Surrogate-model predictions

A vacancy of O next to interstitial N in polar orthorhombic HfO2 was studied in estimated HSE06, where its neutral binding energy equals 2.85 eV.
Within ML-HSE06, a complex of C substituting for B and one Ba atom in place of a host B atom at nearest-neighbour separation in cubic BN is found to have an energy lowering upon pairing, Ba_B(0) + C_B(+1) → Ba_B–C_B(+1) of 0.95 eV.
Te-site F with an adjacent Te vacancy [+1] in zinc-blende CdTe was studied in ML-predicted HSE06, where its kinetic barrier to long-range diffusion equals 1.72 eV.
The W_Ga substitutional defect and Ca at a site normally held by Ga side by side in zinc-blende GaAs was studied in ML-estimated HSE06, where its complex binding energy for total charge 0 equals 0.39 eV.
Within ML-estimated HSE06, Zr occupying one Al site adjacent to substitutional I on the N site in wurtzite AlN is found to have an energy lowering upon pairing, I_N(0) + Zr_Al(-1) → I_N–Zr_Al(-1) of 1.33 eV.
A Ti atom occupying a Si site beside Ru substituting for Si in diamond cubic Si (Fd-3m) was studied in ML-predicted HSE06, where its binding energy with pair and constituents neutral equals 0.52 eV.
A single O interstitial with Ga at a site normally held by La as its nearest neighbour in hexagonal La2O3 was studied in estimated HSE06, where its binding energy (positive if they attract) (between neutral defects) equals 0.07 eV.
Within ML-estimated HSE06, Hf on Al's site next to Sn on Al's site in sapphire (Al2O3) is found to have a stabilization energy of the pair in Hf_Al(0) + Sn_Al(-1) → Hf_Al–Sn_Al(-1) of 1.24 eV.
Within surrogate r2SCAN, In_Si bound to a nearest-neighbour Si vacancy, q = -2 in 4H-SiC is found to have a migration energy of 3.66 eV.
Within ML-estimated HSE06, an extra Cu atom between lattice sites and O at an interstitial site on neighbouring sites in β-Ga2O3 (remark: shallow levels aren't counted) is found to have a +2/+1 charge-state transition energy above the VBM of 1.83 eV.
W migration by the interstitial mechanism in BeO (P63mc) (wurtzite, charge +3) was studied in surrogate r2SCAN, where its migration barrier equals 2.53 eV.
Within surrogate HSE06, a N atom at an interstitial site paired with interstitial O in zircon, ZrSiO4 is found to have a fixed-charge binding energy (q = +2) of 1.12 eV.
Within ML-HSE06, Mg on Al's site next to Zr on La's site in rhombohedral LaAlO3 is found to have a binding energy (positive if they attract) (Mg_Al(+1) + Zr_La(+1) → Mg_Al–Zr_La(+2)) of 0.33 eV.
The Co_i defect and one Ca atom in place of a host Si atom on neighbouring sites in Si2N2O (Cmc21) was studied in surrogate HSE06 (remark: shallow levels aren't counted), where its -1/-3 ionization level above the VBM equals 6.29 eV.
Within ML-predicted r2SCAN, Cu(i) in charge state +2 in ZnS (F-43m) (zinc-blende) is found to have a migration barrier of 0.47 eV.
Within ML-predicted HSE06, P substituting for Ge paired with Zn in place of one Ge atom in diamond-cubic Ge (Fd-3m) is found to have a pair binding energy for a Fermi level at the conduction band's bottom of 0.9 eV.
Within ML-predicted r2SCAN, Cd_int [+2] in C (Fd-3m) (diamond-cubic) is found to have a migration barrier of 2.86 eV.
Within ML-estimated HSE06, the P_O substitutional defect directly beside Na occupying one Zn site in wurtzite ZnO is found to have a pair binding energy for a Fermi level at the conduction band's bottom of -0.94 eV.
Within ML-estimated HSE06, Ta on Zr's site next to W on Zr's site in monoclinic ZrO2 (remark: shallow levels aren't counted) is found to have a transition level above valence band (0/-1) of 4.77 eV.
Ta-site S with an adjacent Ta vacancy in WC-type TaN was studied in ML-estimated r2SCAN, where its migration enthalpy equals 4.12 eV.
Zr in place of one Ga atom beside F at a N site in wurtzite GaN was studied in surrogate HSE06, where its neutral binding energy equals 0.56 eV.
The first-neighbour pair formed by the P-on-O substitution and interstitial Na in rutile TiO2 (P42/mnm) was studied in surrogate HSE06, where its pair binding energy (P_O(-1) + Na_i(+1) → P_O–Na_i(0)) equals 0.08 eV.
Within ML-predicted HSE06, Ag replacing a Si atom next to a P atom occupying a Si site in SiGe, ordered as zinc blende (the real alloy is random) (remark: shallow levels aren't counted) is found to have a +1/0 thermodynamic level below the CBM of 0.95 eV.
The P_Zr-Y_Hf pair in HfZrO4 (Pc) (an ordered alloy) was studied in ML-predicted HSE06, where its binding energy (positive if they attract) (P_Zr(+1) + Y_Hf(-1) → P_Zr–Y_Hf(0)) equals 0.5 eV.
Sn on Zn's site next to interstitial Mn in zinc-blende ZnSe was studied in estimated HSE06 (remark: shallow levels aren't counted), where its ε(+1/0) referenced to the valence band edge equals 2 eV.
Within ML-HSE06, Ca in place of one Si atom paired with a Li atom at an interstitial site in α-quartz SiO2 (P3221) is found to have a binding energy (positive if they attract) (Ca_Si(-2) + Li_i(+1) → Ca_Si–Li_i(-1)) of 2.81 eV.
Pt(i) with charge +2 in LiTaO3 (R3c) (rhombohedral) was studied in surrogate r2SCAN, where its hopping barrier for long-range diffusion equals 2.18 eV.
Within ML-HSE06, the Na_Si-Zn_Hf complex in hafnon, HfSiO4 (remark: shallow levels aren't counted) is found to have a ε(0/-1) referenced to the valence band edge of 1.25 eV.
Zn on the Sn site beside substitutional I on the O sublattice in rutile SnO2 (P42/mnm) was studied in estimated HSE06, where its binding energy (positive if they attract) (Fermi level at mid-gap) equals 2.04 eV.